Ba3Sn on amorphous Al2O3
functional: ML-r2SCAN meta-GGA
remark: a learned potential made the glass
unrelaxed work of separation: 2.21 J/m2

Ni₃Sn₄ (001) on an Ir (111) substrate
functional: ML-r2SCAN+rVV10
remark: this method failed a lab check
work of separation: 3.33 J/m2

Rb2Yb2BiP (P4mm)
functional: ML-HSE06 hybrid DFT
predicted band-gap energy: 1.44 eV

AlAs0.875Sb0.125/In0.75Al0.25As on In0.1875Ga0.8125As(110)
functional: ML-HSE06 + SOC
remark: this method failed a lab check
valence band offset of the first layer with respect to the second layer: -0.43 eV

Pt₃CTe (P3̄m1, no. 164), Te_C–C_Te double antisite, charge: 0
functional: ML-r2SCAN meta-GGA
formation energy of a close antisite pair: 3.27 eV

SnAgIr₂ (Fm3̄m, no. 225)
functional: ML-r2SCAN meta-GGA
rigidity modulus: 66 GPa

ZrPt3 on InP(001)
functional: ML-r2SCAN with HSE06 band edges
remark: this method failed a lab check
Ec − EF at the interface: 0.39 eV

Mg2ZnP2 (P3m1)
functional: ML-r2SCAN and r2SCAN+rVV10
optical dielectric constant: 9.3

monolayer phosphorene contacted by Sb (011̄2)
functional: ML-r2SCAN+rVV10 with HSE06 band edges
remark: this method failed a lab check
Ec − EF at the interface: 0.50 eV

Hg₀.₆₂₅Zn₀.₁₈₇₅Cd₀.₁₈₇₅S₀.₁₂₅Se₀.₈₇₅/Ga₀.₆₂₅In₀.₃₇₅As heterojunction, (001) orientation, at the in-plane lattice constant of InP
functional: ML-HSE06 + SOC
remark: this method failed a lab check
valence band offset of the first layer with respect to the second layer: -0.34 eV

YSb on top of β-Ga₂O₃ (010)
functional: ML-r2SCAN meta-GGA
interfacial energy σ: -1.28 J/m2

film of largely disordered CaAl on HfO₂
functional: ML-r2SCAN meta-GGA
remark: a learned potential made the glass; this method failed a lab check
effective gate work function φm,eff: 3.28 eV

AlMn₄Si₃N₈ (P4̄, no. 81), neutral point defect V_Al, under aluminum-rich conditions
functional: ML-r2SCAN meta-GGA
ΔEf: 5.44 eV

barium hexaselenohypodiphosphate (P2₁/c, no. 14), point defect Br_Se
functional: ML-r2SCAN+rVV10 with HSE06 band edges
remark: further charges may be stable
donor level (+/0) above Ev: 1.48 eV

monolayer SnO contacted by PtTe
functional: ML-r2SCAN+rVV10
unrelaxed work of separation W_sep: 0.28 J/m2

Be₅Cu₁₅Ag₁₃ (Cm, no. 8), (010) facet
functional: ML-RPBE
adsorption energy of atomic oxygen at the GGA-RPBE level: -0.33 eV

Cs5K4RbLiCl11 (P21212)
functional: ML-r2SCAN+rVV10
hole eff. mass: 6.4 mₑ

Sr2InSbO (P21/m)
functional: ML-r2SCAN+rVV10
remark: without LO-TO splitting
top zone-centre optical mode: 436 cm-1

Ga₂GeTe₃ (R3m, no. 160), Te_Ge–Ge_Te double antisite, charge: 0
functional: ML-r2SCAN meta-GGA
formation energy of a close antisite pair: 1.34 eV

SnRb₈Sb₄ (Fd3̄m, no. 227), Rb_Sn–Sn_Rb double antisite, charge: 0
functional: ML-r2SCAN+rVV10
formation energy of a close antisite pair: 2.08 eV

Ca₂Fe(VO₄)₂·4H₂O (P1̄, no. 2), (011) facet, from the bulk band edges
functional: ML-HSE06 hybrid DFT
E_vac − E_VBM: 5.54 eV

Zr₂Hf₆C (I4/mmm, no. 139), (411) facet
functional: ML-r2SCAN meta-GGA
work function φ: 3.71 eV

CuSi₁₅As₉P₇ (Pmc2₁, no. 26)
functional: ML-r2SCAN meta-GGA
compression modulus: 36.0 GPa

In₀.₃₁₂₅Ga₀.₆₈₇₅As₀.₄₃₇₅P₀.₅₆₂₅/GaP₀.₁₈₇₅As₀.₈₁₂₅ heterojunction, (001) orientation, at the in-plane lattice constant of GaSb
functional: ML-HSE06 + SOC
remark: this method failed a lab check
valence band offset of the first layer with respect to the second layer: -0.16 eV

bilayer Ca3Cd2O4Br2
functional: ML-r2SCAN+rVV10
remark: this method failed a lab check
work of separation: 0.310 J/m2

monolayer InSe on Ni(111)
functional: ML-r2SCAN+rVV10
unrelaxed work of separation W_sep: 1.01 J/m2

ScAsSe₄ (P2₁, no. 4)
functional: ML-G0W0 with spin-orbit coupling
predicted band-gap energy: 1.76 eV

Zr₆OS₅ (Cmc2₁, no. 36)
functional: ML-r2SCAN meta-GGA
predicted band-gap energy: 0.00 eV

V₄SrO₉ (P4/n, no. 85), (001) facet, from the bulk band edges
functional: ML-r2SCAN+U
E_vac − E_VBM: 3.76 eV

amorphous (SiO₂)₀.₉₃(MgO)₀.₀₇
functional: an ML model of a learned potential
ρ_mass: 2.21 g/cm^3

P-6m2 WC(11-20) on P-3m1 Ba5Ta4O15(0001), fit 2
functional: ML-r2SCAN+rVV10 with HSE06 band edges
remark: this method failed a lab check
Ec − EF at the interface: 0.30 eV

yttrium fluoride (Pnma, no. 62), point defect Pr_Y
functional: ML-HSE06 hybrid DFT
remark: further charges may be stable; 4f levels left out
donor level (+/0) above Ev: 2.24 eV